IrTe2 on AlGaSb2(001) by ML-r2SCAN with HSE06 band edges (remark: this method failed a lab check) → n-type Schottky barrier 0.59 eV
ScCu2Ga on GaN(10-10) by ML-r2SCAN with HSE06 band edges (remark: this method failed a lab check) → n-type Schottky barrier 0.75 eV
TiIr3 on a ZnO(10-10) substrate by ML-r2SCAN with HSE06 band edges (remark: this method failed a lab check) → n-type Schottky barrier -0.13 eV
Pt3Te4 on GaAs(001) by ML-r2SCAN with HSE06 band edges (remark: this method failed a lab check) → n-type Schottky barrier 0.93 eV
ZrIr3 on a c-BN(001) substrate by ML-r2SCAN with HSE06 band edges (remark: this method failed a lab check) → n-type Schottky barrier 3.74 eV
ScSe on a diamond(111) substrate by ML-r2SCAN with HSE06 band edges (remark: this method failed a lab check) → n-type Schottky barrier 4.25 eV
ErAu on AlSb(001) by ML-r2SCAN with HSE06 band edges (remark: this method failed a lab check; 4f levels left out) → n-type Schottky barrier 0.66 eV
V3Sn on a F-terminated diamond(110) substrate by ML-r2SCAN with HSE06 band edges (remark: this method failed a lab check) → n-type Schottky barrier 0.78 eV
WIr3 on BeTe(001) by ML-r2SCAN with HSE06 band edges (remark: this method failed a lab check) → n-type Schottky barrier 2.20 eV
MoB on a ZnO(10-10) substrate by ML-r2SCAN with HSE06 band edges (remark: this method failed a lab check) → n-type Schottky barrier -0.02 eV
Ta5Si3 on a Ga2AsP(001) substrate by ML-r2SCAN with HSE06 band edges (remark: this method failed a lab check) → n-type Schottky barrier 1.02 eV
Er5Ga3 on 6H-SiC(0001) by ML-r2SCAN with HSE06 band edges (remark: this method failed a lab check; 4f levels left out) → n-type Schottky barrier 0.87 eV
Sc5Pb3 on an InGaAs2(110) substrate by ML-r2SCAN with HSE06 band edges (remark: this method failed a lab check) → n-type Schottky barrier -0.22 eV
LaRh2 on an InGaP2(001) substrate by ML-r2SCAN with HSE06 band edges (remark: this method failed a lab check) → n-type Schottky barrier 0.60 eV
Cd on an AlN(000-1) substrate by ML-r2SCAN with HSE06 band edges (remark: this method failed a lab check) → n-type Schottky barrier 3.84 eV
PdCu3 on a Ge(110) substrate by ML-r2SCAN with HSE06 band edges (remark: this method failed a lab check) → n-type Schottky barrier 0.56 eV